Calculated results with some random noise added

We ran approximate DFT-r2SCAN on migration of the iron interstitial in garnet Al$_{5}$Y$_{3}$O$_{12}$ (charge state +3, unpaired electrons: 5) and found that its 3D migration barrier is 1.26 eV.
We ran approximate DFT-HSE06 on the vacancy-vacancy pair ($\mathrm{Vac_{O}}$–$\mathrm{Vac_{O}}$) in cubic Sc$_{2}$O$_{3}$ and found that its binding energy (E$_{F}$ at the CBM, energy cost of separating the pair) is 0.1 eV.
We ran approximate DFT-HSE06 on the gallium-hafnium pair ($\mathrm{Ga_{Si}}$–$\mathrm{Hf_{Si}}$) in low quartz (SiO$_{2}$) (remark: Ga_Si–Hf_Si(-1) is lower with its parts further apart) and found that its binding energy ($\mathrm{Ga_{Si}}^{-}$ + $\mathrm{Hf_{Si}}^{0}$ -> ($\mathrm{Ga_{Si}}$–$\mathrm{Hf_{Si}}$)$^{-}$, energy cost of separating the pair) is -0.81 eV.
We ran approximate DFT-HSE06 on F on O's site next to N on O's site in anatase TiO2 (I41/amd) (remark: F_O–N_O(+8) may not be converged; the host may rearrange around N_O(+7); N_O(+7) may not be converged) and found that its binding energy ($\mathrm{F_{O}}^{+}$ + $\mathrm{N_{O}}^{7+}$ -> ($\mathrm{F_{O}}$–$\mathrm{N_{O}}$)$^{8+}$, energy cost of separating the pair) is -1.27 eV.
We ran approximate DFT-HSE06 on the germanium-germanium pair ($\mathrm{Ge_{La}}$–$\mathrm{Ge_{La}}$) in A-type La$_{2}$O$_{3}$ and found that its binding energy ($\mathrm{Ge_{La}}^{-}$ + $\mathrm{Ge_{La}}^{-}$ -> ($\mathrm{Ge_{La}}$–$\mathrm{Ge_{La}}$)$^{2-}$, energy cost of separating the pair) is 0.39 eV.
When a vacancy of Be next to a vacancy of Be in wurtzite BeO (P63mc) is calculated with approximate DFT-HSE06 (remark: v_Be–v_Be(+2) can rearrange into a lower defect; v_Be–v_Be can rearrange into a lower defect), the binding energy (E$_{F}$ at the VBM, energy cost of separating the pair) is -0.32 eV.
We ran approximate DFT-HSE06 on C on O's site next to interstitial H in HfO2 (Pca21) (remark: C_O–H_i(+5) may not be converged; the host may rearrange around C_O(+4)) and found that its binding energy ($\mathrm{C_{O}}^{4+}$ + $\mathrm{H_{i}}^{+}$ -> ($\mathrm{C_{O}}$–$\mathrm{H_{i}}$)$^{5+}$, energy cost of separating the pair) is -0.41 eV.
When migration of the potassium interstitial in θ-Al$_{2}$O$_{3}$ (charge state +1) is calculated with approximate DFT-r2SCAN, the migration energy (E$_{m}$) parallel to [0 1 0] is 0.76 eV.
We ran approximate DFT-HSE06 on a vacancy of O next to a vacancy of Ti in tetragonal SrTiO3 (I4/mcm) (remark: sensitive to the host's soft mode; the perfect host can distort, which the reference lacks; the host may rearrange around v_O–v_Ti(+2); a lower state of v_O–v_Ti(+2) may be missing; the host may rearrange around v_Ti(0); v_Ti can rearrange into a lower defect) and found that its binding energy ($\mathrm{Vac_{O}}^{2+}$ + $\mathrm{Vac_{Ti}}^{0}$ -> ($\mathrm{Vac_{O}}$–$\mathrm{Vac_{Ti}}$)$^{2+}$, energy cost of separating the pair) is 0.83 eV.
We ran approximate DFT-HSE06 on the vacancy-vacancy pair ($\mathrm{Vac_{S}}$–$\mathrm{Vac_{S}}$) in 2H-MoS$_{2}$ (remark: v_S–v_S(-3) has its parts in two layers; v_S–v_S(-4) has its parts in two layers; v_S–v_S(-4) may not be converged; at or just beyond a band edge in HSE06) and found that its E(3-/4-) - E$_{VBM}$ is 1.4 eV.
We ran approximate DFT-r2SCAN on migration of the $\mathrm{Zr_{Ta}}$–$\mathrm{Vac_{Ta}}$ pair in WC-type TaN and found that its 3D migration barrier is 4.03 eV.
When the indium-magnesium pair ($\mathrm{In_{Ga}}$–$\mathrm{Mg_{Ga}}$) in beta-Ga$_{2}$O$_{3}$ (#12) is calculated with approximate DFT-HSE06, the acceptor ionization energy (0/-) is 1.25 eV.
We ran approximate DFT-HSE06 on migration of the vanadium interstitial in 4H-SiC (charge state 0, unpaired electrons: 1) (remark: The lowest form's or the saddle's largest moves, in the smaller cell and then in HSE06, add up to over 0.8 Å, so HSE06's value is less sure) and found that its energy barrier for migration within the (0 0 1) plane is 3.07 eV.
When the gallium-tantalum pair ($\mathrm{Ga_{Zr}}$–$\mathrm{Ta_{Zr}}$) in monoclinic ZrO$_{2}$ is calculated with approximate DFT-HSE06 (remark: the host may rearrange around Ga_Zr–Ta_Zr(+2); the host may rearrange around Ga_Zr(+2)), the binding energy (Fermi level at the host's own trapped hole's level, energy cost of separating the pair) is -0.01 eV.
When the phosphorus-gallium pair ($\mathrm{P_{N}}$–$\mathrm{Ga_{i}}$) in GaN is calculated with approximate DFT-HSE06, the binding energy ($\mathrm{P_{N}}^{0}$ + $\mathrm{Ga_{i}}^{+}$ -> ($\mathrm{P_{N}}$–$\mathrm{Ga_{i}}$)$^{+}$, energy cost of separating the pair) is 0.45 eV.
When migration of the helium interstitial in ordered zinc-blende SiGe (charge state 0) is calculated with approximate DFT-HSE06, the 3D migration barrier is 0.23 eV.
We ran approximate DFT-HSE06 on Ca on Al's site next to Hf on Al's site in wurtzite AlN (P63mc) and found that its binding energy (E$_{F}$ at midgap, energy cost of separating the pair) is 0.51 eV.
When the antimony-carbon pair ($\mathrm{Sb_{Si}}$–$\mathrm{C_{i}}$) in Si is calculated with approximate DFT-HSE06, the E(+/0) - E$_{VBM}$ is 0.68 eV.
When the yttrium-hydrogen pair ($\mathrm{Y_{Zr}}$–$\mathrm{H_{i}}$) in ZrHfO$_{4}$ (#7) (ordered arrangement of the alloy atoms) is calculated with approximate DFT-HSE06, the E(+/0) - E$_{VBM}$ is 0.57 eV.
When In migration by the interstitial mechanism in Y2O3 (Ia-3) (bixbyite, charge +1) is calculated with approximate DFT-r2SCAN, the 3D migration barrier is 0.27 eV.
When the boron-vacancy pair ($\mathrm{B_{Si}}$–$\mathrm{Vac_{N}}$) in β-Si$_{3}$N$_{4}$ is calculated with approximate DFT-HSE06 (remark: B_Si–v_N(-2) has rearranged away from the named sites; B_Si–v_N(-4) can rearrange into a lower defect; the host may rearrange around B_Si–v_N(-4); B_Si–v_N(-4) may not be converged), the E$_{CBM}$ - E(2-/4-) is 0.09 eV.
We ran approximate DFT-HSE06 on migration of the bromine interstitial in zircon-type HfSiO$_{4}$ (charge state +1) and found that its migration energy (E$_{m}$) parallel to [0 0 1] is 0.18 eV.
We ran approximate DFT-r2SCAN on migration of the boron interstitial in ZnTe (charge state +1) and found that its 3D migration barrier is 0.35 eV.
When C on As's site next to C on As's site in CuAu-I ordered InGaAs2 (P-4m2) (an ordered alloy) is calculated with approximate DFT-HSE06, the E(2+/2-) - E$_{VBM}$ is 0.25 eV.
When the gallium-nitrogen pair ($\mathrm{Ga_{In}}$–$\mathrm{N_{O}}$) in bixbyite In$_{2}$O$_{3}$ (#206) is calculated with approximate DFT-HSE06, the binding energy (neutral pair from neutral constituents, energy cost of separating the pair) is -0.01 eV.
When Cr migration by the interstitial mechanism in YOF (R-3m) (rhombohedral, charge +3, unpaired electrons: 3) is calculated with approximate DFT-r2SCAN (remark: r2SCAN's barrier changed by +0.56 eV from the smaller supercell to the larger, so it may not be converged in the cell's size; In r2SCAN the search met a form with two or more host atoms on other elements' sites, 2.6 eV under the path's top), the energy barrier for migration within the (0 0 1) plane is 3.12 eV.
We ran approximate DFT-HSE06 on the vacancy-hydrogen pair ($\mathrm{Vac_{B}}$–$\mathrm{H_{i}}$) in h-BN (#194) and found that its E$_{CBM}$ - E(-/2-) is 1.64 eV.
When migration of the bromine interstitial in zinc-blende BAs (charge state +1) is calculated with approximate DFT-r2SCAN, the 3D migration barrier is 1.34 eV.
We ran approximate DFT-r2SCAN on vanadium migration by the interstitial mechanism in C (Fd-3m) (diamond-cubic, charge +1) and found that its 3D migration barrier is 3.1 eV.
When N on O's site next to a vacancy of O in InGaZnO4 (P2/m) (an ordered alloy) is calculated with approximate DFT-HSE06, the E$_{CBM}$ - E(+/-) is -0.34 eV.